Machine-learning estimates, not calculations

Calculations on a beryllium–beryllium defect pair (Be$_{Al}$–Be$_{Al}$) in corundum (aluminum(III) oxide) with surrogate HSE06 (remark: shallow levels aren't counted) yield a (+1/+2) double donor level above the valence band of 0.52 eV.
With ML-predicted HSE06, we obtain for Si on Sb's site next to interstitial N in zinc-blende GaSb [F-43m] (remark: shallow levels aren't counted) a (−2/0) transition level above the valence band of 0.56 eV.
Calculations on a hafnium–phosphorus defect pair (Hf$_{Ga}$–P$_{O}$) in beta-gallium sesquioxide [C2/m, monoclinic] with surrogate HSE06 (remark: shallow levels aren't counted) yield a (0/+2) transition level above the valence band of 2.23 eV.
Calculations on a fluorine–iron defect pair (F$_{i}$–Fe$_{i}$) in monoclinic hafnium(IV) oxide with ML-HSE06 (remark: shallow levels aren't counted) yield a (+2/+3) triple donor level above the valence band of 0.9 eV.
With estimated HSE06, we obtain for a molybdenum–sulfur defect pair (Mo$_{Si}$–S$_{Si}$) in elemental silicon (remark: shallow levels aren't counted) a (0/+1) donor level above the valence band of 0.86 eV.
With ML-predicted HSE06, we obtain for an yttrium–vacancy defect pair (Y$_{Ga}$–V$_{Ga}$) in gallium mononitride (remark: shallow levels aren't counted) a (−2/−1) double acceptor level above the valence band of 1.8 eV.
Calculations on a tungsten–chromium defect pair (W$_{In}$–Cr$_{i}$) in bixbyite diindium trioxide [Ia$\bar{3}$, cubic] with ML-HSE06 (remark: shallow levels aren't counted) yield a (+2/+3) triple donor level above the valence band of 2.24 eV.
With ML-HSE06, we obtain for a hydrogen–manganese defect pair (H$_{i}$–Mn$_{i}$) in indium gallium zinc oxide [P2/m, monoclinic] (ordered mixed crystal) (remark: shallow levels aren't counted) a (+4/+5) transition level above the valence band of 0.21 eV.
With estimated HSE06, we obtain for a silicon–lithium defect pair (Si$_{N}$–Li$_{i}$) in c-boron nitride (remark: shallow levels aren't counted) a (0/+1) donor level above the valence band of 1.48 eV.
Calculations on a chlorine–cobalt defect pair (Cl$_{i}$–Co$_{i}$) in 2H-moly disulfide [P6$_3$/mmc, hexagonal] with ML-predicted HSE06 (remark: shallow levels aren't counted) yield a (+1/+2) double donor level above the valence band of 0.43 eV.
Calculations on a boron–potassium defect pair (B$_{Si}$–K$_{Si}$) in hafnon (hafnium(IV) silicate) with surrogate HSE06 (remark: shallow levels aren't counted) yield a (0/+1) donor level above the valence band of 1.1 eV.
Calculations on Cl on S's site next to Sr on W's site in 2H-WS2 [P63/mmc] with estimated HSE06 (remark: shallow levels aren't counted) yield a (0/+1) donor level above the valence band of 0.06 eV.
With surrogate HSE06, we obtain for Al on Ge's site next to Au on Ge's site in zinc-blende SiGe [F-43m] (an ordered alloy) (remark: shallow levels aren't counted) a (−1/0) acceptor level above the valence band of 0.25 eV.
Calculations on a tantalum–zinc defect pair (Ta$_{Si}$–Zn$_{Si}$) in β-trisilicon tetranitride with ML-estimated HSE06 (remark: shallow levels aren't counted) yield a (0/+1) donor level above the valence band of 0.23 eV.
With ML-estimated HSE06, we obtain for a fluorine–antimony defect pair (F$_{Si}$–Sb$_{Si}$) in 4H-carborundum [P6$_3$mc, hexagonal] (remark: shallow levels aren't counted) a (−1/0) acceptor level above the valence band of 2.74 eV.
With surrogate HSE06, we obtain for a substitutional fluorine dopant paired with a substitutional vanadium dopant in germanium (remark: shallow levels aren't counted) a (+1/+2) double donor level above the valence band of 0.29 eV.
Calculations on a nickel–selenium defect pair (Ni$_{Zn}$–Se$_{Te}$) in zinc telluride with ML-HSE06 (remark: shallow levels aren't counted) yield a (−1/0) acceptor level above the valence band of 1.07 eV.
Calculations on a strontium–zirconium defect pair (Sr$_{Ge}$–Zr$_{Ge}$) in rutile germanium(IV) oxide [P4$_2$/mnm, tetragonal] with surrogate HSE06 (remark: shallow levels aren't counted) yield a (−1/0) acceptor level above the valence band of 1.22 eV.
With ML-estimated HSE06, we obtain for a niobium–lithium defect pair (Nb$_{Si}$–Li$_{i}$) in α-quartz silicon(IV) oxide [P3$_2$21, trigonal] (remark: shallow levels aren't counted) a (−2/−1) double acceptor level above the valence band of 7.54 eV.
With surrogate HSE06, we obtain for a chlorine–silicon defect pair (Cl$_{O}$–Si$_{La}$) in A-lanthanum sesquioxide (remark: shallow levels aren't counted) a (−2/0) transition level above the valence band of 4.95 eV.
Calculations on Mo on Al's site next to Na on Al's site in wurtzite AlN [P63mc] with ML-HSE06 (remark: shallow levels aren't counted) yield a (−1/0) acceptor level above the valence band of 2.88 eV.
Calculations on a selenium–sodium defect pair (Se$_{As}$–Na$_{i}$) in gallium monoarsenide with ML-estimated HSE06 (remark: shallow levels aren't counted) yield a (0/+2) transition level above the valence band of 1.18 eV.
Calculations on Re on Zr's site next to interstitial Zr in monoclinic ZrO2 [P21/c] with surrogate HSE06 (remark: shallow levels aren't counted) yield a (−1/0) acceptor level above the valence band of 4.39 eV.
Calculations on an arsenic–nickel defect pair (As$_{C}$–Ni$_{i}$) in cubic diamond (carbon) with surrogate HSE06 (remark: shallow levels aren't counted) yield a (0/+1) donor level above the valence band of 2.64 eV.
With ML-HSE06, we obtain for a silicon–lithium defect pair (Si$_{Hf}$–Li$_{i}$) in hafnium zirconate [Pc, monoclinic] (ordered mixed crystal) (remark: shallow levels aren't counted) a (−1/+1) transition level above the valence band of 4.77 eV.
With ML-estimated HSE06, we obtain for a molybdenum–silicon defect pair (Mo$_{Y}$–Si$_{Y}$) in C-type yttrium sesquioxide (remark: shallow levels aren't counted) a (+3/+4) transition level above the valence band of 1.74 eV.
Calculations on a lanthanum–nickel defect pair (La$_{Si}$–Ni$_{i}$) in sinoite (disilicon dinitride oxide) with surrogate HSE06 (remark: shallow levels aren't counted) yield a (0/+1) donor level above the valence band of 1.34 eV.
Calculations on a sulfur–fluorine defect pair (S$_{O}$–F$_{i}$) in zinc monoxide with ML-estimated HSE06 (remark: shallow levels aren't counted) yield a (−1/+1) transition level above the valence band of 1.18 eV.
Calculations on a magnesium–tantalum defect pair (Mg$_{La}$–Ta$_{La}$) in rhombohedral lanthanum aluminium oxide with surrogate HSE06 (remark: shallow levels aren't counted) yield a (−3/−2) triple acceptor level above the valence band of 5.3 eV.
Calculations on Ba on B's site next to interstitial vanadium (V, which isn't a vacancy) in cubic BAs [F-43m] with ML-estimated HSE06 (remark: shallow levels aren't counted) yield a (−1/0) acceptor level above the valence band of 1.77 eV.
With ML-estimated HSE06, we obtain for a sulfur–zinc defect pair (S$_{O}$–Zn$_{Ti}$) in rutile (titanium(IV) oxide) (remark: shallow levels aren't counted) a (+2/+4) transition level above the valence band of 1.34 eV.
With surrogate HSE06, we obtain for a carbon–calcium defect pair (C$_{Be}$–Ca$_{Be}$) in bromellite (beryllium monoxide) (remark: shallow levels aren't counted) a (−2/0) transition level above the valence band of 7.23 eV.